{"formula": "Ba7Gd14SiO30", "sg": "No. 12", "case": "calculated at 300 K", "xc": "ML-r2SCAN", "frequency at 90% cumulative lattice thermal conductivity [cm⁻¹]": 163}
{"formula": "NaZnVO4", "sg": "No. 62", "case": "calculated at 300 K", "xc": "ML-r2SCAN", "frequency at 90% cumulative lattice thermal conductivity [cm⁻¹]": 161}
{"formula": "Sr4RhSbO8", "sg": "No. 65", "case": "calculated at 300 K", "xc": "ML-r2SCAN", "frequency at 90% cumulative lattice thermal conductivity [cm⁻¹]": 328}
{"formula": "MgZnSi2O6", "sg": "No. 146", "case": "calculated at 300 K", "xc": "ML-r2SCAN", "frequency at 90% cumulative lattice thermal conductivity [cm⁻¹]": 284}
{"formula": "BiDyO3", "sg": "No. 161", "case": "calculated at 300 K", "xc": "ML-r2SCAN", "frequency at 90% cumulative lattice thermal conductivity [cm⁻¹]": 134}
{"formula": "Mg4RuO5", "sg": "No. 12", "case": "calculated at 300 K", "xc": "ML-r2SCAN", "frequency at 90% cumulative lattice thermal conductivity [cm⁻¹]": 311}
{"formula": "Bi6B2S9O3", "sg": "No. 14", "case": "calculated at 300 K", "xc": "ML-r2SCAN+rVV10", "frequency at 90% cumulative lattice thermal conductivity [cm⁻¹]": 155}
{"formula": "BaTm2Se4", "sg": "Pnma", "case": "at 300 K", "xc": "ML-r2SCAN+rVV10", "frequency at 90% cumulative lattice thermal conductivity [cm⁻¹]": 95}
{"formula": "Cs2AgIn2GaTe6", "sg": "No. 15", "case": "calculated at 300 K", "xc": "ML-r2SCAN+rVV10", "frequency at 90% cumulative lattice thermal conductivity [cm⁻¹]": 69.3}
{"formula": "RaBrF", "sg": "P4/nmm", "case": "at 300 K", "xc": "ML-r2SCAN+rVV10", "frequency at 90% cumulative lattice thermal conductivity [cm⁻¹]": 109}
{"formula": "CBr", "sg": "No. 138", "case": "calculated at 300 K", "xc": "ML-r2SCAN+rVV10", "frequency at 90% cumulative lattice thermal conductivity [cm⁻¹]": 162}
{"formula": "ZnFeGe(PO4)3", "sg": "No. 161", "case": "calculated at 300 K", "xc": "ML-r2SCAN+U", "frequency at 90% cumulative lattice thermal conductivity [cm⁻¹]": 212}